# Surrogate-model predictions for possibly hypothetical materials (not simulated directly)

Formula; Space group; Case; Method; Remark; Result
Ba6Co2Te3O18; Cc; (13-3) surface; ML-r²SCAN; -; ionization potential 4.44 eV
phosgenite (Pb2CO3Cl2); -; -; ML-r²SCAN; -; mean electron effective mass 0.67 electron masses
Al2MgBaS5; P-3m1, no. 164; -; ML-r²SCAN; -; predicted band gap 2.37 eV
InAsP (93.75% P)/In0.25Ga0.75As0.1875Sb0.8125 interface on a (001) InAs substrate; -; -; ML-HSE06+SOC; this method failed a lab check; electron barrier from the first layer into the second 0.19 eV
Tl(0001) on CaF2(111) (fluorite structure); -; -; ML-r2SCAN+rVV10 with HSE06 band edges; -; electron barrier 3.21 eV
amorphous La58Hf23Zr11Si8 oxide; -; -; ML-r2SCAN with HSE06's shift; "a learned potential made the glass; this method failed a lab check"; predicted Tauc gap 5.37 eV
a-In11Ge35Se54 (at.%); -; -; ML-r²SCAN; a learned potential made the glass; static dielectric constant 20.5
Zn; P63/mmc; dilute Ge solute; ML-r²SCAN; -; heat of solution from its element 0.65 eV
Be2Ga2Sb2MoO10; P1; -; ML-r2SCAN+rVV10; without LO-TO splitting; highest zone-center phonon frequency 922 cm⁻¹
GaY3Te2; Immm, no. 71; -; ML-r²SCAN; -; plasma frequency 2.19 eV
Pnma Ru2Si(001) on R-3m SrCN2(01-12); -; -; ML-r2SCAN+rVV10 with HSE06 band edges; this method failed a lab check; electron barrier 1.93 eV
interface between Ag(001) and Ta3N5(011) (pseudobrookite structure); -; -; ML-r2SCAN+rVV10; this method failed a lab check; work of separation 1.02 J/m²
RuNi2Cu4C5; Cmcm, no. 63; -; ML-r²SCAN; -; bulk modulus 200 GPa
AlZnBe6SbTe7; Pmn21, no. 31; -; ML-HSE06 with spin-orbit coupling where it matters, averaged at 300 K, over all directions; -; mean hole mass in HSE06 0.39 mₑ
Na2ZnCl2F2; C2/m; -; ML-r²SCAN; -; hole mass 2.64 m_e
InGaAs (43.75% In)/AlAsP (50% P) interface on a (001) GaAs substrate; -; -; ML-HSE06+SOC; this method failed a lab check; hole barrier from the first layer into the second 0.90 eV
Ti2AlN(0001)/SnSe(111) (Cmcm); -; -; ML-r2SCAN+rVV10 with HSE06 band edges; this method failed a lab check; electron barrier 0.03 eV
interface between Os(0001) and SrF2(111) (fluorite structure); -; -; ML-r2SCAN+rVV10 with HSE06 band edges; -; electron barrier 3.80 eV
Ta2Mg2O7; C2/m, no. 12; -; ML-GGA-PBEsol; -; predicted band gap 4.16 eV
CaIn2GeSbP3; P-4m2; -; ML-r2SCAN+rVV10; -; shear modulus 21.4 GPa
Hf2CH2; P-3m1, no. 164; -; ML-r²SCAN; without LO-TO splitting; highest zone-center phonon frequency 1253 cm⁻¹
Zn2Be4Ge3O12; Fmm2, no. 42; (010) face; ML-r²SCAN; -; surface energy 1.16 J/m²
film of Cr(111) on NbSb2(10-1); -; -; ML-r2SCAN+rVV10; this method failed a lab check; work of separation 2.41 J/m²
PdN2Ge2; I4/mmm, no. 139; (103) face; ML-r²SCAN; -; adsorption energy of H by r2SCAN -0.63 eV